Estimated by a model fitted to DFT

According to ML-predicted HSE06, Ag on Si's site next to Ga on Si's site in α-quartz SiO2 (P3221) (remark: shallow levels aren't counted) has a distance of the -1/-2 level below the conduction band of 5.02 eV.

At the ML-estimated HSE06 level, a Cl atom at an interstitial site beside substitutional O on the Si sublattice in silicon (remark: shallow levels aren't counted) shows a distance of the 0/-1 level below the conduction band of 0.19 eV.